| Crystal | Symmetry | Case | Functional | Remark | Result |
|---|---|---|---|---|---|
| HgCrPuO6 | C2/c | (30-1) surface | ML-r2SCAN+U | - | surface energy 0.59 J/m² |
| intermetallic Ta$_{3}$MnIr$_{4}$ | Cmmm | - | ML-r2SCAN | - | predicted band gap 0.00 eV |
| thallium tin germanide (Tl$_{3}$Sn$_{4}$Ge$_{2}$) | P$\bar{6}$2m | - | ML-r2SCAN | - | shear modulus 10.1 GPa |
| Cu$_{2}$BeSiS$_{4}$ | I$\bar{4}$2m | B on the Si site | ML-r2SCAN with HSE06 band edges | further charges may be stable | transition level above valence band (0/-1) 0.26 eV |
| monoclinic NbTe$_{2}$(20$\bar{1}$) with an orthorhombic Cu$_{2}$GeTe$_{3}$(010) overlayer | - | - | ML-r2SCAN+rVV10 | this method failed a lab check | work of separation 0.28 J/m² |
| B$_{24}$H$_{26}$Cd$_{2}$N$_{4}$O$_{10}$ | P$\bar{1}$ | - | ML-r2SCAN+rVV10 | - | electron effective mass 4.3 electron masses |
| intermetallic Eu$_{2}$Rh | P$\bar{1}$ | - | ML-r2SCAN | - | formation energy -0.44 eV per atom |
| lithium lanthanum oxide (LiLa$_{3}$O$_{4}$) | Pm$\bar{3}$m | - | ML-r2SCAN+rVV10 | - | bulk modulus 132 GPa |
| intermetallic Ca$_{5}$Ga$_{6}$ | Cmmm | - | ML-r2SCAN | - | plasma frequency 3.21 eV |
| uranium cobalt oxide (UCo$_{3}$O$_{10}$) | P$\bar{1}$ | - | ML-r2SCAN+U | - | hole mass 6.0 m_e |
| intermetallic Ir$_{3}$Zn | Pmmn | (021) face | ML-r2SCAN+rVV10 | - | surface energy 2.45 J/m² |
| Au | - | dilute Al impurity | ML-r2SCAN | - | heat of solution from its element -0.82 eV |
| ZnTlGaTeSe$_{3}$ | P1 | - | ML-r2SCAN+rVV10 | - | bulk modulus 36.9 GPa |
| MgSb2Au3 | P2/m | - | ML-r2SCAN | - | predicted band gap 0.00 eV |
| Na$_{2}$V$_{2}$Fe$_{2}$Co$_{2}$O$_{11}$ | P2/c | - | ML-r2SCAN | - | bulk modulus 109 GPa |
| amorphous 75In$_{2}$O$_{3}$-25La$_{2}$O$_{3}$ (mol%) | - | - | an ML model of a learned potential | - | density 5.16 g/cm³ |
| calcium yttrium oxide (Ca$_{2}$Y$_{2}$O$_{5}$) | P2$_{1}$2$_{1}$2$_{1}$ | - | ML-r2SCAN | - | electronic permittivity 3.72 |
| Cd$_{3}$(AsO$_{4}$)$_{2}$ | P2$_{1}$/c | N on the O site | ML-HSE06 | further charges may be stable | transition level above valence band (0/-1) 2.07 eV |
| Ba$_{5}$V$_{2}$O$_{4}$S$_{8}$ | Cmce | - | ML-r2SCAN | - | electronic permittivity 4.87 |
| gadolinium scandium oxide (GdSc$_{3}$O$_{6}$) | P6$_{3}$/m | (10$\bar{1}$0) face | ML-r2SCAN | - | ionization energy 5.90 eV |
| amorphous SiO$_{2}$/HfO$_{2}$ gate stack with 75% Ti–25% Ra oxide dipole layer | - | - | ML-r2SCAN | a learned potential made the glass; this method failed a lab check; the HfO2 is largely crystalline | threshold shift -0.479 V |
| Sn(100)/single-layer Sb$_{2}$Te$_{3}$ | - | - | ML-r2SCAN+rVV10 with HSE06 band edges | this method failed a lab check | electron barrier -0.14 eV |
| potassium iron telluride (K$_{4}$FeTe$_{3}$) | Cc | - | ML-r2SCAN | without LO-TO splitting | highest zone-center phonon 213 cm⁻¹ |
| calcium tungsten oxide (CaWO$_{4}$) | I4$_{1}$/amd | (100) face, from the bulk band edges | ML-HSE06 | - | ionization energy 8.95 eV |